Crystal & Functional & Remark & Formation energy E_f [eV/atom] \\
\hline
amorphous Sb₂₁Ge₄Ga₇₅ & ML-r2SCAN+rVV10 & a learned potential made the glass & 0.11 \\
amorphous Ir57P32Ni11 & ML-r2SCAN & a learned potential made the glass & -0.25 \\
amorphous Zr56Ni33N7Cu4 & ML-r2SCAN & a learned potential made the glass & -0.43 \\
amorphous Al79Te21 oxynitride with 34% N & ML-r2SCAN+rVV10 & a learned potential made the glass & -2.17 \\
amorphous 43.8Al₂O₃–25.9Y₂O₃–21.4SiO₂–8.9Bi₂O₃ (mol%) & ML-r2SCAN+rVV10 & a learned potential made the glass & -3.23 \\
amorphous As₅₆Te₄₄ & ML-r2SCAN+rVV10 & a learned potential made the glass & 0.13 \\
amorphous Hf₀.₄₈Te₀.₂₉Y₀.₂₃O₀.₈₀₉N₀.₇₁₇ & ML-r2SCAN+rVV10 & a learned potential made the glass & -2.28 \\
amorphous In60Hf27Zn13 oxide & ML-r2SCAN+rVV10 & a learned potential made the glass & -2.34 \\
amorphous Si₀.₇₄Al₀.₁₆B₀.₁O₀.₈₅₈N₀.₆₇₄ & ML-r2SCAN+rVV10 & a learned potential made the glass & -2.03 \\
amorphous Fe₆₉B₂₄Zr₇ & ML-r2SCAN & a learned potential made the glass & -0.02 \\
amorphous Si₄₀Ge₁₁Te₃₅Se₁₄ & ML-r2SCAN+rVV10 & a learned potential made the glass & -0.01 \\
amorphous Hf52Si20Zr18Sc10 oxide & ML-r2SCAN+rVV10 & a learned potential made the glass & -3.56 \\
amorphous Li₀.₇₂Pb₀.₂₈O₀.₁₇₅N₀.₃₁ & ML-r2SCAN+rVV10 & a learned potential made the glass & -0.97 \\
amorphous 65.3Bi₂O₃–28.1ZrO₂–6.6MgO (mol%) & ML-r2SCAN+rVV10 & a learned potential made the glass & -1.80 \\
amorphous Ti₀.₇₆Y₀.₁₆B₀.₀₈O₀.₈₀₇N₀.₇₁₅ & ML-r2SCAN+rVV10 & a learned potential made the glass & -2.46 \\
amorphous Al₀.₅Ba₀.₂₄Hf₀.₁₈La₀.₀₈O₁.₂₂N₀.₁₆₆ & ML-r2SCAN+rVV10 & a learned potential made the glass & -3.11 \\